Ge0.5625Si0.4375–Sn0.0625Ge0.9375 heterointerface on a (110) AlAs substrate; ML-HSE06 + SOC (remark: this method failed a lab check); conduction band discontinuity ΔE_c (positive if higher in Ge0.9375Sn0.0625) 0.02 eV
ZrGa2/diamond(001) stack; ML-r2SCAN meta-GGA; areal energy density of the interface 3.91 J/m^2
PdCu3/H-terminated diamond(111) stack; ML-r2SCAN meta-GGA; areal energy density of the interface 0.38 J/m^2
Zr (P63/mmc), dilute Te solute; ML-r2SCAN meta-GGA; solution energy relative to the elemental solute -1.09 eV
Se4SnSrZn (P21/m); ML-HSE06 hybrid DFT; high-frequency dielectric constant ε_∞ 6.02
AlCOSc (P63mc), zirconium dopant on an aluminum site; ML-r2SCAN with HSE06 band edges (remark: further charges may be stable); (-/0) thermodynamic transition level above the valence band edge 2.19 eV
CoNi2Ta(100) (Pmmn); ML-r2SCAN meta-GGA; workfunction 4.87 eV
IrMg3O6 (P-4m2); ML-r2SCAN meta-GGA; high-frequency dielectric constant ε_∞ 6.47
Pd2Ge/InAlP2(001) stack; ML-r2SCAN with HSE06 band edges (remark: this method failed a lab check); Schottky barrier Φ_n 1.26 eV
Ag9Mn31(001) (P1); ML-RPBE; C adsorption energy (RPBE) 2.00 eV
GeMgRh2(110) (Fm-3m); ML-r2SCAN meta-GGA; r²SCAN ΔE_ads(H) -0.74 eV
Ag2CaS4W (P1); ML-r2SCAN+rVV10; E_f -0.84 eV atom⁻¹
Mn3Cr9In4Ga2 (P-421m); ML-r2SCAN meta-GGA; shear elastic modulus 46.0 GPa
K2NpI6 (R-3); ML-r2SCAN+rVV10; average electron effective mass 12.8 m_e
R-3m PdCoO2(01-12) on P3121 AlAsO4(01-12), fit 2; ML-r2SCAN+rVV10 (remark: this method failed a lab check); ideal work of separation 1.34 J/m^2
CaSmBi2 (Im-3m); ML-r2SCAN meta-GGA; mean linear CTE at room temperature 14.4 ppm/K